Learned estimates of DFT results for possibly hypothetical materials.

Q: What does ML-DFT-r2SCAN give for a stack with a mixed oxide of mercury (50%) and zirconium (50%) between amorphous SiO$_2$ and amorphous HfO$_2$ (remark: a learned potential made the glass; this method failed a lab check; the HfO2 is largely crystalline)?
A: The threshold-voltage change (ΔV$_{TH}$) is -0.564 V.

Task: estimate the ML-DFT-r2SCAN result for a stack with a mixed oxide of radium (75%) and neodymium (25%) between amorphous SiO$_2$ and amorphous HfO$_2$ (remark: a learned potential made the glass; this method failed a lab check; the HfO2 is largely crystalline).
Answer: threshold-voltage change (ΔV$_{TH}$) -0.997 V

Q: What does ML-DFT-r2SCAN give for a stack with a mixed oxide of gadolinium (50%) and zirconium (50%) between amorphous SiO$_2$ and amorphous HfO$_2$ (remark: a learned potential made the glass; this method failed a lab check; the HfO2 is largely crystalline)?
A: The threshold-voltage change (ΔV$_{TH}$) is -0.257 V.

Task: estimate the ML-DFT-r2SCAN result for a stack with a mixed oxide of rubidium (50%) and terbium (50%) between amorphous SiO$_2$ and amorphous HfO$_2$ (remark: a learned potential made the glass; this method failed a lab check; the HfO2 is largely crystalline).
Answer: threshold-voltage change (ΔV$_{TH}$) -1.210 V

Task: estimate the ML-DFT-r2SCAN result for amorphous SiO2/HfO2 with an oxide layer of 75% Ga and 25% Sc (remark: a learned potential made the glass; this method failed a lab check; the HfO2 is largely crystalline).
Answer: threshold-voltage change (ΔV$_{TH}$) 0.048 V

Task: estimate the ML-DFT-r2SCAN result for amorphous SiO2/HfO2 with an oxide layer of Mo (remark: a learned potential made the glass; this method failed a lab check; the HfO2 is largely crystalline).
Answer: threshold-voltage change (ΔV$_{TH}$) -0.245 V

Q: What does ML-DFT-r2SCAN give for amorphous SiO2/HfO2 with an oxide layer of 75% Ga and 25% Po (remark: a learned potential made the glass; this method failed a lab check; the HfO2 is largely crystalline)?
A: The threshold-voltage change (ΔV$_{TH}$) is -0.291 V.

Task: estimate the ML-DFT-r2SCAN result for a stack with a mixed oxide of lanthanum (50%) and strontium (50%) between amorphous SiO$_2$ and amorphous HfO$_2$ (remark: a learned potential made the glass; this method failed a lab check; the HfO2 is largely crystalline).
Answer: threshold-voltage change (ΔV$_{TH}$) -0.957 V